Please note that all values here are machine-learned estimates of the indicated method's results, not actual calculations or measurements. Some random noise has been added.

The short answer is that the estimated r²SCAN relaxed interfacial work of separation for Sb (0001) on Si-terminated W<sub>5</sub>Si<sub>3</sub> (110) (W5Si3 structure) with a sheet density of 3.7e14 Cr atoms per cm² trapped beneath the film (remark: not checked against measurements) is 1.3 J/m².
Estimated interfacial work of separation for the Pd (111)/C-terminated WC (0001) (tungsten carbide structure) junction incorporating C at 0.38 monolayer coverage (remark: this method has passed no lab check, and failed one on pairs that react) (estimated r2SCAN+rVV10): 2.3 J/m².
Q: What is the estimated r2SCAN+rVV10 film-substrate work of separation (including relaxation, with the impurity remaining on the surface where it is more stable) for LiTaO<sub>3</sub> (11-20) (lithium niobate structure) coated with Cd (0001), with 4.9 atoms of P per square nanometre at the boundary (remark: this method failed a lab check: a work of adhesion's change between two substrates)? A: 0.61 J/m².
The table lists the estimated r²SCAN work of separation (relaxed, with the impurity staying on whichever surface gives the lower energy) for a layer of Bi (0001) on a substrate of VC (001) (rock salt structure) with Zr at a coverage of 0.33 ML sandwiched between them (remark: not checked against measurements) as 0.67 J/m².
Method: estimated r²SCAN; property: relaxed work of adhesion; structure: the Cr (110)-on-TiSi-terminated Ti<sub>5</sub>Si<sub>3</sub> (10-11) (Mn5Si3 structure) interface carrying a sheet density of 1.3e15 H atoms per cm² (remark: not checked against measurements); value: 2.45 J/m².
The estimated r²SCAN result for the work of separation after relaxation of N-terminated TaN (11-21) (ε-TaN structure) covered first with 3/4 ML of B and then with Ni (001) (remark: not checked against measurements) is 2.7 J/m².
At the estimated r²SCAN level, the separation energy per unit area (after relaxation, impurity kept on the side that minimizes the energy) for Ag (001) deposited over 0.75 ML of C on Ta<sub>2</sub>B (101) (CuAl2 structure) (remark: not checked against measurements) is 1.3 J/m².
The predicted relaxed interfacial work of separation for a layer of Ag (001) on a substrate of HfGeO<sub>4</sub> (001) (scheelite structure) with 4.3e14 S atoms per square centimetre sandwiched between them (remark: not checked against measurements), using estimated r²SCAN, is 0.38 J/m².
The separation energy per unit area (after relaxation, impurity kept on the side that minimizes the energy) that estimated r2SCAN+rVV10 assigns to an interface holding 1.1e15 Cl atoms per square centimetre between Os (0001) and Ta<sub>2</sub>C (01-12) (anti-CdI2 structure) (remark: this method has passed no lab check, and failed one on pairs that react) is about 0.70 J/m².
Checked the estimated r2SCAN+rVV10 separation energy per unit area (after relaxation, impurity kept on the side that minimizes the energy) for VN (001) (rock salt structure) covered first with 11.9 atoms of F per square nanometre and then with Ir (111) (remark: this method has passed no lab check, and failed one on pairs that react) and got about 0.91 J/m².
For Pd (001) on Al<sub>2</sub>O<sub>3</sub> (11-20) (corundum structure) with 5.6 atoms of F per square nanometre between them (remark: not checked against measurements), we find the estimated r²SCAN relaxed separation work to be 2.0 J/m².
Modelling the W (110)/V<sub>2</sub>C (111) (ζ-Fe2N structure) interface with H impurities at 3.4e14 cm⁻² (remark: this method has passed no lab check, and failed one on pairs that react) with estimated r2SCAN+rVV10, one finds that the relaxed work of separation (cost per unit area of detaching the film, with the impurity on the more favourable face) is 4.4 J/m².
The estimated r2SCAN+rVV10 result for the impurity-modified work of separation of the TiN (001)-on-NbB (010) (CrB structure) interface carrying S at 0.17 monolayer coverage (remark: this method has passed no lab check, and failed one on pairs that react) is 0.63 J/m².
Going by estimated r2SCAN+rVV10, the relaxed work of adhesion for the In (101)/YAlO<sub>3</sub> (100) (orthorhombic perovskite structure) junction incorporating N at a dose of 4.4e14 cm^-2 (remark: this method failed a lab check: a work of adhesion's change between two substrates) should be about 0.90 J/m².
The estimated r²SCAN number for the relaxed separation energy per unit area of the Zn (0001)/B-terminated W<sub>2</sub>B (001) (CuAl2 structure) interface with 2/3 ML of F (remark: not checked against measurements) is about 0.5 J/m².
The table lists the estimated r²SCAN work of adhesion (energy per area to part the interface into relaxed surfaces, leaving the impurity where the energy is lower) for Mg (0001) on V-terminated V<sub>3</sub>Si (001) (A15 structure) with Cl at 7.3 atoms per nm² where the two meet (remark: not checked against measurements) as 0.32 J/m².
